Estimated by a model fitted to DFT

Task: estimate the ML-HSE06 hybrid DFT result for the Cu_i–Ba_Si center in Si.
Answer: binding energy Eb for Ba_Si^{-1} + Cu_i^{+1} -> (Ba_Si-Cu_i)^{0} (isolated defects minus complex) 1.04 eV

Q: What does ML-HSE06 hybrid DFT give for vacancy-mediated P diffusion on the O sublattice in HfO2 (P21/c) (monoclinic, +1 charge state)?
A: The migration barrier is 2.64 eV.

Q: What does surrogate HSE06 hybrid DFT give for the O_i–F_Si center in 4H-SiC?
A: The binding energy Eb for F_Si^{-1} + O_i^{0} -> (F_Si-O_i)^{-1} (isolated defects minus complex) is 3.73 eV.

Task: estimate the ML-estimated HSE06 hybrid DFT result for the Na_i–Re_Zr center in baddeleyite (ZrO2).
Answer: binding energy Eb for Fermi level in the middle of the gap (isolated defects minus complex) -0.17 eV

Task: estimate the ML-estimated HSE06 hybrid DFT result for the Te_O–Al_Hf center in HfZrO4 (Pc) (an ordered alloy).
Answer: binding energy Eb for neutral defects (isolated defects minus complex) 2.38 eV

Task: estimate the ML-HSE06 hybrid DFT result for the Cl_i–Cu_Al center in corundum (Al2O3) (remark: shallow levels aren't counted).
Answer: E(+2/+3) - E_VBM 0.12 eV

Task: estimate the ML-estimated HSE06 hybrid DFT result for the Ni_i–Ca_Ga center in GaN (remark: shallow levels aren't counted).
Answer: E(0/+1) - E_VBM 1.48 eV

Task: estimate the estimated HSE06 hybrid DFT result for the Mn_i–Si_N center in beta-Si3N4.
Answer: binding energy Eb for neutral defects (isolated defects minus complex) 2.66 eV